Estimates for ideal, clean interfaces

Compound; Theory; Remark; Result
tetragonal Na2HgO2(110)/orthorhombic AlO2H(100) junction; ML-estimated r2SCAN+rVV10; -; work of separation per unit area 0.56 J m-2
ScN(001)–Nb(110) interface; ML-estimated r2SCAN+rVV10; this method failed its lab check; interface separation energy 2.14 J m-2